# A fitted model's guesses

ML-r2SCAN+rVV10 run on Fm-3m ThGe(100) on Fm-3m Cu(111), fit 4 finished: contact potential difference (CPD) = -1.07 eV
ML-r2SCAN+rVV10 run on Fm-3m Cu(111) on P63/mcm Ti5Si3(10-10) finished: contact potential difference (CPD) = 1.06 eV
ML-r2SCAN+rVV10 run on cubic Al(111) grown on monoclinic Pt3Si(110) finished: contact potential difference (CPD) = -1.32 eV
ML-r2SCAN+rVV10 run on cubic TbZn(110) grown on tetragonal TiAlN2(001) [rock salt (100)] finished: contact potential difference (CPD) = 2.10 eV
ML-r2SCAN+rVV10 run on cubic Ag(100) grown on cubic LaSe(100) finished: contact potential difference (CPD) = 1.97 eV
ML-r2SCAN+rVV10 run on cubic Ca(100) grown on trigonal Sc2C(0001) finished: contact potential difference (CPD) = -1.36 eV
ML-r2SCAN+rVV10 run on Pm-3m SrMg(100) on Pm-3n Nb3Au(110) finished: contact potential difference (CPD) = -0.91 eV
ML-r2SCAN+rVV10 run on orthorhombic ZrGe2(021) grown on cubic Cu(111), coincidence cell 3 finished: contact potential difference (CPD) = -0.15 eV